Surrogate-model predictions

Q: What does surrogate r2SCAN+rVV10 give for hexagonal Re (10-10) on tetragonal TaBO4 (110) (remark: this method failed a lab check: work of separation)?
A: The work of separation (WoS) is 2.09 J m-2.

Q: What does surrogate r2SCAN+rVV10 give for cubic TmTl (100) on orthorhombic NiSb2 (010)?
A: The work of separation (WoS) is 2.51 J m-2.